Machine-learning estimates, not calculations

cubic V3Si(110) covered by orthorhombic LaRh(010) / ML-predicted r2SCAN+rVV10 / W_sep 2.6 J m⁻²
Cr(110)–NbC(110) interface / ML-predicted r2SCAN+rVV10 (remark: this method has passed no lab check, and failed one on pairs that react) / W_sep 4.4 J m⁻²
Fm-3m Co(100) on P-1 HfZrO4(001) [baddeleyite (001)] / ML-predicted r2SCAN+rVV10 (remark: this method failed a lab check: work of separation) / W_sep 1.6 J m⁻²
Pm-3m MgAg(110) on P21/m HfTe3(001) / ML-predicted r2SCAN+rVV10 / W_sep 1 J m⁻²
orthorhombic BaSiO3(001) covered by tetragonal La2Pd2O5(100) / ML-predicted r2SCAN+rVV10 / W_sep 0.9 J m⁻²
CrB-type NiB(010) covered by cubic HfRu(100) / ML-predicted r2SCAN+rVV10 / W_sep 4.2 J m⁻²
cubic V3Si(100) covered by ZrSi2-type HfGe2(010) / ML-predicted r2SCAN+rVV10 / W_sep 3.3 J m⁻²
CsCl-type YbIn(111) covered by CsCl-type HoHg(111) / ML-predicted r2SCAN+rVV10 / W_sep 2.6 J m⁻²
Cmcm NiB(010) on P-3m1 Sc2C(0001) / ML-predicted r2SCAN+rVV10 / W_sep 3.7 J m⁻²
rhombohedral InSe(0001) covered by cubic HfPdSn(110) / ML-predicted r2SCAN+rVV10 / W_sep 0.8 J m⁻²
cubic FeSi(100) covered by β-ThCl4(001) / ML-predicted r2SCAN+rVV10 / W_sep 0.8 J m⁻²
Pt(001) on SrF2(110) (fluorite structure) / ML-predicted r2SCAN+rVV10 (remark: this method failed a lab check: a work of adhesion's change between two substrates) / W_sep 0.6 J m⁻²